Machine-learning estimates, not calculations

We ran ML-estimated HSE on a S-for-Si substitution adjacent to Cu at an interstitial site in 4H-CSi (space group P6₃mc) and found that its binding energy (> 0 is attractive) for S_Si•• + Cuᵢ• ⇌ (S_Si-Cuᵢ)••• is -0.87 eV.
We ran ML-estimated HSE on Lu on Hf's site next to Si on Hf's site in HfO2 (space group Pca21) (remark: shallow levels aren't counted) and found that its ε(2+/1+) − E_v is 0.42 eV.